Machine-learning estimates, not calculations

BN, mobile interstitial K, q = +1, zinc-blende by surrogate r2SCAN → activation energy for migration 1.76 eV
SiC (P63mc), 0 state of vacancy-assisted Nb on C sites (with V_C), 4H by ML-predicted r2SCAN → rate-limiting migration barrier 4.88 eV
α-quartz SiO2 (P3221), complex of B on the Si site and a Fe interstitial by estimated HSE06 (remark: shallow levels aren't counted) → E(0/-1) − E_VBM 5.86 eV
wurtzite AlN, one Hf atom in place of a host Al atom as a nearest neighbour of one Sn atom in place of a host Al atom by ML-predicted HSE06 → reaction energy gain for Hf_Al(+1) + Sn_Al(-1) → Hf_Al–Sn_Al(0) 1.15 eV
litharge-type SnO, Ti_Sn-Cl_i complex by estimated HSE06 → equilibrium binding energy at the valence band's top 0.45 eV
cubic BAs (F-43m), 1NN complex of Si occupying one B site with substitutional Ge on the B site by ML-HSE06 (remark: shallow levels aren't counted) → +1/0 charge-state transition energy above the VBM 1.81 eV
wurtzite GaN, As on the N sublattice next to Hf occupying one Ga site by ML-estimated HSE06 → complex binding energy, As_N(0) + Hf_Ga(+1) → As_N–Hf_Ga(+1) -0.17 eV
rock-salt MgO, Se on the O sublattice as a nearest neighbour of the Sn-on-Mg substitution by ML-predicted HSE06 → binding energy of the -1 complex 0.53 eV
monoclinic ZrO2 (P21/c), Nb on the Zr sublattice in the first coordination shell of Nb occupying one Zr site by ML-HSE06 → binding energy (positive if they attract) (Nb_Zr(+1) + Nb_Zr(+1) → Nb_Zr–Nb_Zr(+2)) -0.08 eV
diamond, single K interstitial and Be on the C sublattice side by side by ML-estimated HSE06 (remark: shallow levels aren't counted) → transition level above valence band (+1/0) 0.87 eV
SiGe (F-43m), interstitial vanadium diffusion, ordered zinc-blende, charge state +3 by surrogate hybrid DFT (HSE06) → migration barrier 1.49 eV
zinc-blende InP (F-43m), nearest-neighbor pair of a Cu atom at an interstitial site and a Mn_In substitution by ML-estimated HSE06 → binding energy at E_F = the conduction band's bottom 0.59 eV